Within ML-PBEsol, tetragonal KRbBa4Ra4F20 (211) (I4/m) is found to have a work function of 5.91 eV.

Within ML-r²SCAN, rhombohedral CaHf(SO4)3 (R3c) is found to have an effective mass of electrons of 4.7 m0.

Within ML-r²SCAN, quasi-harmonic to first order, MgTi3N4 (Cmmm) is found to have an α_V/3 at 300 K (r2SCAN) of 8.0 ppm/K.

Within ML-r²SCAN+rVV10, cubic Ac6La5Sm4Tl15Te30 (221) (Pm-3m) (remark: 4f levels left out) is found to have an ionization energy of 4.53 eV.

the Zn0.9375Mg0.0625O/In0.0625Al0.625Ga0.3125N heterojunction on GaN(0001) was studied in ML-HSE06 + spin-orbit coupling (remark: this method failed a lab check), where its CBO (In0.0625Al0.625Ga0.3125N relative to Mg0.0625Zn0.9375O) equals 0.82 eV.

Within ML-r²SCAN with HSE06 band edges, Fe on Eu's site in EuSiN2 (P21/c) (remark: further charges may be stable) is found to have a (0/+) level relative to the valence band maximum of 0.74 eV.

Within ML-r²SCAN+rVV10, I41/amd TaBO4(100) on F-43m LiAlGe(110) (remark: this method failed a lab check) is found to have a work of interfacial separation of 1.53 J m-2.

Within ML-r²SCAN, a-Si0.63Sc0.29Ta0.08O1.895 (remark: a learned potential made the glass) is found to have a predicted bandgap energy with band tails included of 4.20 eV.

Within ML-r²SCAN, Sr2LaCo4Ge3 (P-4m2) is found to have a shear modulus of 34.0 GPa.

Within ML-r²SCAN+rVV10, a-As24Ge21Se55 (remark: a learned potential made the glass) is found to have a density ρ of 4.29 g cm⁻³.

a-Hf0.45Ti0.41Zr0.14O2 was studied in ML-r²SCAN with HSE06's shift (remark: a learned potential made the glass; this method failed a lab check), where its predicted Tauc bandgap E_g equals 4.25 eV.

tetragonal FeIrPd2As2 (P-4m2) was studied in ML-r²SCAN, where its bare plasma frequency ω_pl equals 2.65 eV.